Estimated by a model fitted to DFT

According to ML-HSE06 hybrid DFT, a Mg–S defect pair (Mg_{Al}–S_{O}) in α-aluminum(III) oxide in R-3c, no. 167 (remark: shallow levels aren't counted) has a transition level above valence band (0/-1) of 2.42 eV.
At the estimated HSE06 hybrid DFT level, S on O's site next to interstitial H in monoclinic ZrO2 in P21/c shows a binding energy (positive if they attract) (between neutral defects) of 0.34 eV.
At the ML-estimated HSE06 hybrid DFT level, a Li–S defect pair (Li_{Hf}–S_{O}) in m-hafnium(IV) oxide shows a binding energy (positive if they attract) (Li_Hf(-1) + S_O(+4) → Li_Hf–S_O(+3)) of 5.73 eV.
According to ML-HSE06 hybrid DFT, a Ge–S defect pair (Ge_{In}–S_{O}) in cubic diindium trioxide has a binding energy (positive if they attract) (Fermi level at mid-gap) of -0.08 eV.
At the ML-estimated HSE06 hybrid DFT level, Be on C's site next to O on C's site in 4H-SiC in P63mc (remark: shallow levels aren't counted) shows a transition level above valence band (0/-1) of 2.96 eV.
According to estimated HSE06 hybrid DFT, an As–Y defect pair (As_{N}–Y_{Ga}) in gallium mononitride (GaN) (remark: shallow levels aren't counted) has a transition level above valence band (+2/+1) of 0.12 eV.